Machine-learning estimates, not calculations

estimated hybrid DFT (HSE06) gives a Be_Ga-Si_O pair in β-Ga2O3 a binding energy (positive if they attract) (Be_Ga(0) + Si_O(+5) → Be_Ga–Si_O(+5)) of 4.05 eV.

ML-predicted hybrid DFT (HSE06) gives a B_Ti-Mo_Ti pair in rutile (TiO2) (remark: shallow levels aren't counted) a transition level above valence band (+1/0) of 2.42 eV.

ML-predicted hybrid DFT (HSE06) gives Ga on Al's site next to interstitial Fe in wurtzite AlN (P63mc) (remark: shallow levels aren't counted) a transition level above valence band (+1/0) of 3.4 eV.

surrogate DFT (r2SCAN) predicts that interstitial hafnium diffusion in zinc-blende CdTe (q = 0) has a migration barrier of 1.01 eV.

estimated hybrid DFT (HSE06) gives Pd migration by the interstitial mechanism in HfO2 (Pca21) (polar orthorhombic, charge +4) a migration barrier of 3.17 eV.

ML-estimated hybrid DFT (HSE06) gives an Y_Hf-Vac_Zr pair in ZrHfO4 (#7) (ordered alloy structure) a binding energy (positive if they attract) (between neutral defects) of 0.93 eV.

surrogate hybrid DFT (HSE06) predicts that a Ca_C-H_i pair in 3C-SiC (remark: shallow levels aren't counted) has a transition level above valence band (+3/+2) of 0.2 eV.

estimated hybrid DFT (HSE06) predicts that a La_Zn-W_Zn pair in zinc-blende ZnTe has a binding energy (positive if they attract) (La_Zn(+1) + W_Zn(+1) → La_Zn–W_Zn(+2)) of -0.09 eV.